Machine-learning estimates, not calculations

Within ML-estimated r²SCAN+rVV10, TaSe3 (001) on a Gd2Ti2O7 (110) substrate (remark: this method failed a lab check: work of separation) is found to have a work of separation (WoS) of 0.42 J m-2.

Ir2P (110) on a LiTl (100) substrate was studied in ML-estimated r²SCAN+rVV10, where its work of separation (WoS) equals 2.45 J m-2.

Within ML-estimated r²SCAN+rVV10, Rh (100) on a Nb4O5 (100) substrate is found to have a work of separation (WoS) of 4.62 J m-2.

Within ML-estimated r²SCAN+rVV10, LaInO3 (100) on an InGaAs2 (112) [zincblende (110)] substrate is found to have a work of separation (WoS) of 1.33 J m-2.

Lu (10-10) on a MgTiO3 (01-12) substrate was studied in ML-estimated r²SCAN+rVV10 (remark: this method failed a lab check: work of separation), where its work of separation (WoS) equals 2.3 J m-2.

P63/mmc NiAs(10-11) on Fm-3m Li3Sb(111) was studied in ML-estimated r²SCAN+rVV10 (remark: this method failed a lab check: work of separation), where its work of separation (WoS) equals 1.28 J m-2.

MgO (100) on a Cu2CdSiTe4 (001) substrate was studied in ML-estimated r²SCAN+rVV10, where its work of separation (WoS) equals 0.52 J m-2.

Within ML-estimated r²SCAN+rVV10, valentinite-type Sb2O3 (100) covered by Ag (111) (remark: this method failed a lab check: a work of adhesion's change between two substrates) is found to have an interfacial cleavage energy of 0.34 J m-2.

Ti-terminated 211 MAX-type Ti2AlN (0001) covered by La (001) was studied in ML-estimated r²SCAN+rVV10 (remark: this method has passed no lab check, and failed one on pairs that react), where its interfacial cleavage energy equals 2.66 J m-2.

NdGa2 (0001) on a hexagonal YSi2 (10-11) substrate was studied in ML-estimated r²SCAN+rVV10, where its work of separation (WoS) equals 2.25 J m-2.

trigonal La2O3 (01-11) on a Bi2GeTe4 (0001) substrate was studied in ML-estimated r²SCAN+rVV10, where its work of separation (WoS) equals 0.41 J m-2.

Within ML-estimated r²SCAN+rVV10, Pm-3m ScF3(110) on Fm-3m Na2O(110) is found to have a work of separation (WoS) of 2.42 J m-2.

TbMg (100) on a PtGe2 (110) substrate was studied in ML-estimated r²SCAN+rVV10, where its work of separation (WoS) equals 2.92 J m-2.

Within ML-estimated r²SCAN+rVV10, ZnIn2Te4 (100) on a CsBr (110) substrate is found to have a work of separation (WoS) of 0.19 J m-2.

Within ML-estimated r²SCAN+rVV10, Fm-3m LuS(100) on C2/m Ni3Sn4(001) is found to have a work of separation (WoS) of 1.63 J m-2.

Fm-3m Ag(110) on P63/mmc GaS(0001) was studied in ML-estimated r²SCAN+rVV10 (remark: this method failed a lab check: work of separation), where its work of separation (WoS) equals 0.6 J m-2.

Within ML-estimated r²SCAN+rVV10, LaCrO3 (001) on a Co3O4 (110) substrate is found to have a work of separation (WoS) of 2.47 J m-2.

Pt6Si5 (001) on a LuVO4 (100) substrate was studied in ML-estimated r²SCAN+rVV10 (remark: this method failed a lab check: work of separation), where its work of separation (WoS) equals 1.13 J m-2.

Within ML-estimated r²SCAN+rVV10, Pt3Si (10-1) on a PrH2 (110) substrate is found to have a work of separation (WoS) of 2.61 J m-2.

Mo3Te4 (01-12) on a Sc2S3 (001) substrate was studied in ML-estimated r²SCAN+rVV10 (remark: this method failed a lab check: work of separation), where its work of separation (WoS) equals 0.53 J m-2.

PdSi (011) on a Nb3Te4 (10-10) substrate was studied in ML-estimated r²SCAN+rVV10, where its work of separation (WoS) equals 1.52 J m-2.

Within ML-estimated r²SCAN+rVV10, Ir (100) on a MgB9N (01-15) substrate (remark: this method failed a lab check: work of separation) is found to have a work of separation (WoS) of 4.44 J m-2.

rhombohedral MoB2-type MoB2 (01−12) covered by Sr (111) was studied in ML-estimated r²SCAN+rVV10 (remark: this method has passed no lab check, and failed one on pairs that react), where its interfacial cleavage energy equals 2.42 J m-2.

ScB2 (10-11) on a Cr (100) substrate was studied in ML-estimated r²SCAN+rVV10, where its work of separation (WoS) equals 3.52 J m-2.